Predictions of a model fitted to DFT for known or invented materials (not first-principles results).

When amorphous SrO-Ga2O3 (molar ratio 81:19) is calculated with an ML model of a learned potential, the specific mass is 4.34 g/cc.

When In2Ga2Fe (P4/mmm) is calculated with ML-r2SCAN, the heat of formation is 0.09 eV per atom.

We ran ML-r²SCAN+rVV10 with HSE06 band edges on TiIr3(110) [Pm-3m] on a Zn2SnO4(001) [Imma] [spinel (100)] substrate (remark: this method failed a lab check) and found that its electron injection barrier is 0.13 eV.

When Cc Cu2SiS3(010) on Fm-3m LiF(100), fit 2 is calculated with ML-r²SCAN+rVV10 with HSE06 band edges, the hole barrier from Cu2SiS3 into LiF is 4.88 eV.

We ran ML-r2SCAN on BBaO4Y (P-62m) and found that its direction-averaged phonon thermal conductivity of the isotopically pure crystal at 300 K from the Boltzmann transport equation with r2SCAN is 2.60 W m⁻¹ K⁻¹.

We ran ML-r2SCAN on CuInSi2As4 (I-4) and found that its elastic shear modulus is 43.5 GPa.

When Ir4Si5(001) [P2_1/m] with an YTaO4(001) [P2/c] overlayer is calculated with ML-r²SCAN+rVV10 (remark: this method failed a lab check), the ideal work of separation (W_sep) is 1.72 J/m^2.

When the Ge/Si0.0625Ge0.90625Sn0.03125 heterojunction grown on Ge(001) is calculated with ML-HSE06 + spin-orbit coupling (remark: this method failed a lab check), the electron barrier from Ge into Si0.0625Ge0.90625Sn0.03125 is -0.01 eV.

When the K/ZnTe(001) interface is calculated with ML-r²SCAN with HSE06 band edges (remark: this method failed a lab check), the electron injection barrier is 0.54 eV.

When F-43m CdSe(110) on P4mm BaTiO3(100), fit 3 is calculated with ML-r²SCAN+rVV10 (remark: this method failed a lab check), the ideal work of separation (W_sep) is 0.56 J/m^2.

When TiO2(100) [P4_2/mnm] with a ThN(111) [Fm-3m] overlayer is calculated with ML-r²SCAN+rVV10 (remark: this method failed a lab check), the ideal work of separation (W_sep) is 2.84 J/m^2.

When Hf2O3Te (Pca21) is calculated with ML-HSE06, the high-frequency relative permittivity is 6.44.

We ran ML-PBEsol on the AlMnNi(001) surface (P4/nmm) and found that its E_vac − E_F is 4.01 eV.

When amorphous Se47Sb35Te12As6 is calculated with ML-r²SCAN+rVV10 (remark: a learned potential made the glass), the formation energy per atom is -0.12 eV per atom.

We ran ML-r²SCAN+rVV10 on FRb3Se2 (R-3c) and found that its K_0 is 20.0 GPa.

We ran ML-r²SCAN+rVV10 with HSE06 band edges on a film of Sr2TiO4(001) [I4/mmm] on InSb(110) [F-43m] and found that its hole barrier from Sr2TiO4 into InSb is -2.41 eV.

When GaO2PS2 (P1) is calculated with ML-r²SCAN+U, the m_e* is 0.72 m0.

We ran ML-r²SCAN and HSE06 on Al2MnS3Se (P1) and found that its low-frequency dielectric constant is 7.2.

When amorphous Te43Si33Ge24 is calculated with ML-r²SCAN+rVV10 (remark: a learned potential made the glass), the E-modulus is 35.4 GPa.

When HfSSe (Aem2) is calculated with ML-HSE06, the predicted band gap is 1.36 eV.

We ran ML-r2SCAN on a neutral Mn monovacancy (VMn) in As2Mn2Y (I4/mmm) (Mn-rich limit) and found that its E_form is 0.24 eV.

When amorphous B54Mg46 oxynitride with 49% N is calculated with ML-r²SCAN with HSE06's shift (remark: a learned potential made the glass; this method failed a lab check), the predicted band gap energy by the Tauc method is 4.74 eV.

When the Y5Sn3/H-terminated diamond(100) interface is calculated with ML-r²SCAN with HSE06 band edges (remark: this method failed a lab check), the electron injection barrier is 3.94 eV.

We ran ML-r2SCAN on F7LuZr (P2_1) and found that its high-frequency relative permittivity is 2.25.

When TiSe2(0001) [P-3m1] on a La2O2Te(102) [I4/mmm] substrate is calculated with ML-r²SCAN+rVV10 with HSE06 band edges (remark: this method failed a lab check), the electron injection barrier is 2.66 eV.

We ran ML-r2SCAN on Hf4RhAg (P4/mmm) and found that its heat of formation is -0.37 eV per atom.

When Sb on O's site in Ba4Sb2O (I4mm) is calculated with ML-r²SCAN+rVV10 with HSE06 band edges (remark: further charges may be stable), the trap level E_t − E_v (+/0) is 0.62 eV.

When crystalline Mo3Ti in contact with a-Al2O3 is calculated with ML-r2SCAN (remark: a learned potential made the glass), the unrelaxed W_sep is 2.72 J/m^2.

We ran ML-r2SCAN on Ca2Ga5Ni3 (Ibam) and found that its heat of formation is -0.48 eV per atom.

We ran ML-RPBE on the (111) surface of Zn3Sn (Pm-3m) and found that its CO adsorption energy (RPBE) is 0.01 eV.

We ran ML-r²SCAN+rVV10 on N-terminated ε-Fe2N-structured Ta2N(11−21) covered by Ni(001) (remark: this method failed a lab check) and found that its separation work is 3.36 J/m^2.

When an I substitutional on Se (ISe) in Ag2CaGeSe4 (P-42m) is calculated with ML-r²SCAN with HSE06 band edges (remark: further charges may be stable), the trap level E_t − E_v (+/0) is 0.78 eV.